Rough figures, taken from calculations and perturbed at random

β-Si3N4, P_Si substitutional defect in the first coordination shell of P at a site normally held by Si
functional: approximate HSE06
transition level below conduction band (+2/0): 3.04 eV

monoclinic ZrO2, substitutional Hf on the Zr sublattice next to Sc at a Zr site
functional: approximate HSE06
binding energy (attraction positive) for Hf_Zr(0) + Sc_Zr(0) → Hf_Zr–Sc_Zr(0): 0.38 eV

cubic Y2O3 [Ia-3], complex of Si on the Y sublattice and Si occupying one Y site at nearest-neighbour separation
functional: approximate HSE06
remark: the host may rearrange around Si_Y–Si_Y(0)
binding energy of the 0 complex: 0.84 eV

3C-SiC, P_Si-V_Si complex
functional: approximate HSE06
remark: P_Si–v_Si(+1) can rearrange into a lower defect; P_Si–v_Si can rearrange into a lower defect; v_Si(+1) can rearrange into a lower defect; v_Si can rearrange into a lower defect
binding energy when E_F lies at the valence band's top: -0.03 eV